Q: What does ML-DFT (r2SCAN) give for a-SiO2/a-HfO2 (Gd oxide layer, 3.6×10¹⁴ cations cm⁻²) (remark: a learned potential made the glass; this method failed a lab check; the HfO2 is largely crystalline)?
A: The threshold shift is -0.446 V.

Task: estimate the ML-DFT (r2SCAN) result for the (010) surface of Cd2ZnSe3 [Cmc21, no. 36].
Answer: ionization energy 5.99 eV